ML estimates for known or invented materials:

According to ML-r2SCAN, amorphous Nb52Ni26Zr10Al12 (remark: a learned potential made the glass) has a density of 7.67 g/cm³. According to ML-r²SCAN+rVV10, amorphous Hf34Sb33Zn33 oxide (remark: a learned potential made the glass) has a density of 7.17 g/cm³. At the ML-r²SCAN+rVV10 level, amorphous In₀.₇Zn₀.₂₃Zr₀.₀₇O₁.₄₂ (remark: a learned potential made the glass) shows a density of 6.55 g/cm³. According to ML-r²SCAN+rVV10, amorphous Ti₀.₅₉Ta₀.₃₂La₀.₀₉O₂.₁₂ (remark: a learned potential made the glass) has a density of 5.66 g/cm³.